{"formula": "MgTiCu2", "sg": "Fm-3m", "xc": "ML-DFT-r2SCAN", "plasma frequency [eV]": 4.19}
{"formula": "NiRu4Al5", "sg": "P4/mmm", "xc": "ML-DFT-r2SCAN", "plasma frequency [eV]": 5.90}
{"formula": "BeAlSi", "sg": "F-43m", "xc": "ML-DFT-r2SCAN", "plasma frequency [eV]": 7.60}
{"formula": "Ba2LaCu2As2Rh", "sg": "P4/nmm", "xc": "ML-DFT-r2SCAN", "plasma frequency [eV]": 2.21}